Interstitial hydrogen (H$_{i}$) in Ac$_2$O$_2$Se (space group I4/mmm) was studied in an ML model of the study of a defect (r²SCAN, against HSE06's band edges) (remark: further charges may be stable), where its defect formation enthalpy at mid-gap E$_F$ under the growth conditions most favourable to the defect equals 1.3 eV. AlGaN$_2$(000-1) covered by ScGa$_3$ was studied in ML-DFT-r2SCAN, where its interfacial energy per unit area (γ$_{int}$) equals 0.4 J m⁻². Ga-doped Ir at 500 K was studied in ML-DFT-r2SCAN, where its grain-boundary segregation free energy ΔG$_{seg}$ equals -0.4 eV. Within ML-DFT-r2SCAN, Mo$_2$Re intermetallic (space group P-3m1) is found to have a K$_0$ of 317 GPa. monoclinic As$_2$S$_3$(010) on a PuBr3-type DyCl$_3$(001) substrate was studied in ML-r²SCAN+rVV10 with HSE06 band edges (remark: 4f levels left out), where its valence band offset (As$_2$S$_3$ relative to DyCl$_3$) equals 2.4 eV. Within ML-DFT-r2SCAN, a (100)-oriented CaSc$_2$AlZn$_3$Ni$_3$ surface (space group P4/mmm) is found to have a work function of 3.5 eV. Within ML-HSE06 with spin-orbit coupling where it matters, over all directions, lanthanum gallium oxide (LaGa$_3$O$_6$) (space group C2/c) is found to have an electron band mass of 0.4 m_e. Within ML-DFT-r2SCAN, praseodymium indium tungsten oxide (PrInWO$_6$) (space group P-31c) is found to have a m$_h$ of 4 m_e. Within ML-r²SCAN+rVV10, 92ZrO$_2$-8WO$_3$ glass (mol%) (remark: a learned potential made the glass) is found to have a ρ of 5.7 g/cm³. LaYScInO6 (space group P21) was studied in ML-DFT-r2SCAN, where its K$_0$ equals 167 GPa. Within ML-r²SCAN+rVV10, Pm-3m RbAu(110) on Immm RbO(011) (remark: this method failed a lab check) is found to have a work of interfacial separation of 0.3 J m⁻². Within ML-r²SCAN+rVV10, the RuO$_2$(110)–ML α-In$_2$Se$_3$ (tetrahedral In down) interface is found to have an unrelaxed work of separation W$_{sep}$ of 0.4 J m⁻².